{"compound": "Sc5Cu", "space_group": "C2/m", "method": "ML-r²SCAN", "plasma frequency ωp [eV]": 2.39}